Surrogate-model predictions for materials that may not exist (not calculations).

Task: estimate the ML-r²SCAN result for Al₅Ga₄Ta (P4/mmm).
Answer: reflectance (650 nm) 76 %

Task: estimate the ML-r²SCAN result for IrRu₃V₄ (Pmmm).
Answer: reflectance (650 nm) 59 %

Q: What does ML-r²SCAN+rVV10 give for CaGeTe₄Y₂ (P2/m)?
A: The reflectance (650 nm) is 29 %.

Q: What does ML-r²SCAN give for La3RhIr2Al2Sn (Amm2)?
A: The reflectance (650 nm) is 51 %.

Task: estimate the ML-r²SCAN result for In₃O₂Sb₂ (C2/m).
Answer: reflectance (650 nm) 40 %

Task: estimate the ML-r²SCAN result for AgZnZr₂ (P4/mmm).
Answer: reflectance (650 nm) 56 %

Task: estimate the ML-r²SCAN result for Pd₂Pt₂SiZn (Ibam).
Answer: reflectance (650 nm) 60 %

Task: estimate the ML-r²SCAN result for AlInGa3NiIr2Pd (Amm2).
Answer: reflectance (650 nm) 57 %

Q: What does ML-r²SCAN give for Th2PaCu3Bi3 (P-62m)?
A: The reflectance (650 nm) is 50 %.

Q: What does ML-r²SCAN give for Ge₂Ir₃Zr₂ (C2/m)?
A: The reflectance (650 nm) is 49 %.

Task: estimate the ML-r²SCAN result for Pt₇RuV₄ (Cmm2).
Answer: reflectance (650 nm) 64 %

Q: What does ML-r²SCAN give for MgNi₃Si₆Y₅ (Immm)?
A: The reflectance (650 nm) is 48 %.